Properties predicted by machine learning for possibly hypothetical materials (not first-principles results):

Compound & Symmetry & System & Functional & Surface energy [J/m2] \\
\hline
TmNbO4 & I41 & (110) surface & ML-DFT (r2SCAN) & 1.19 \\